Estimates for ideal, clean interfaces

Task: estimate the estimated r2SCAN+rVV10 result for Cmcm BaZnOS(010) on R-3m LaCuO2(01-12).
Answer: ideal work of separation 0.99 J/m²

Q: What does estimated r2SCAN+rVV10 give for a film of HfSiS(001) on Co₂MnSi(111)?
A: The ideal work of separation is 1.71 J/m².

Task: estimate the estimated r2SCAN+rVV10 result for P4/mcc TaTe4(110) on F-43m CdTe(110) (remark: this method failed a lab check: work of separation).
Answer: ideal work of separation 0.23 J/m²

Task: estimate the estimated r2SCAN+rVV10 result for a film of Zr₃O(10-11) on NbAu₂(11-20).
Answer: ideal work of separation 3.62 J/m²

Q: What does estimated r2SCAN+rVV10 give for a film of tetragonal MoO₂(001) on In(001)?
A: The ideal work of separation is 1.04 J/m².

Q: What does estimated r2SCAN+rVV10 give for Pm-3m KMgH3(100) on I-42d ZnSiAs2(100)?
A: The ideal work of separation is 0.95 J/m².

Q: What does estimated r2SCAN+rVV10 give for a film of Ag(111) on LiRhO₂(10-14) (remark: this method failed a lab check: work of separation)?
A: The ideal work of separation is 1.42 J/m².

Task: estimate the estimated r2SCAN+rVV10 result for a film of Pt₂Si(101) on Pb(100).
Answer: ideal work of separation 1.86 J/m²

Q: What does estimated r2SCAN+rVV10 give for a film of Pb(111) on CoSi₂(111) (remark: this method has passed no lab check, and failed one on pairs that react)?
A: The ideal work of separation is 1.71 J/m².

Task: estimate the estimated r2SCAN+rVV10 result for a film of V₅Si₃(100) on ZrRu(100).
Answer: ideal work of separation 5.91 J/m²

Task: estimate the estimated r2SCAN+rVV10 result for P63/mmc BN(0001) on Fm-3m Li2Se(111).
Answer: ideal work of separation 0.28 J/m²

Q: What does estimated r2SCAN+rVV10 give for Pnnm Pd2B(110) on R-3m BaTiF6(11-20) (remark: this method failed a lab check: work of separation)?
A: The ideal work of separation is 0.44 J/m².

Task: estimate the estimated r2SCAN+rVV10 result for P4/mmm PdHg(101) on Pm-3n V3Sb(110).
Answer: ideal work of separation 3.41 J/m²

Task: estimate the estimated r2SCAN+rVV10 result for a film of YNi₂(111) on cubic C(111) (remark: this method failed a lab check: work of separation).
Answer: ideal work of separation 4.74 J/m²

Task: estimate the estimated r2SCAN+rVV10 result for a film of cubic HfO₂(110) on MgWO₄(010).
Answer: ideal work of separation 1.17 J/m²

Task: estimate the estimated r2SCAN+rVV10 result for a film of Cu₃NbSe₄(100) on AgBr(100).
Answer: ideal work of separation 0.78 J/m²

Task: estimate the estimated r2SCAN+rVV10 result for a film of Pt₂Si(100) on CaPtF₆(01-12) (remark: this method failed a lab check: work of separation).
Answer: ideal work of separation 0.7 J/m²

Q: What does estimated r2SCAN+rVV10 give for a film of RuAl₂(001) on Sb₂Se₃(100)?
A: The ideal work of separation is 1.06 J/m².

Q: What does estimated r2SCAN+rVV10 give for a film of TmMg(100) on Ta₃S₂(010)?
A: The ideal work of separation is 2.07 J/m².

Q: What does estimated r2SCAN+rVV10 give for a film of Ir₃Si(110) on Cr₂AlC(0001)?
A: The ideal work of separation is 6.09 J/m².

Q: What does estimated r2SCAN+rVV10 give for a film of TaSi₂(10-10) on CsCl(110) (remark: this method failed a lab check: work of separation)?
A: The ideal work of separation is 0.79 J/m².

Task: estimate the estimated r2SCAN+rVV10 result for P63/mmc InGaO3(10-12) on P42/mnm NiF2(100).
Answer: ideal work of separation 0.83 J/m²

Task: estimate the estimated r2SCAN+rVV10 result for I41/a SrZnF4(001) on I4/mmm Ba2HfS4(001).
Answer: ideal work of separation 0.65 J/m²

Q: What does estimated r2SCAN+rVV10 give for Ima2 Ca2Ga2O5(110) on C2/c SrAl4O7(110)?
A: The ideal work of separation is 2.06 J/m².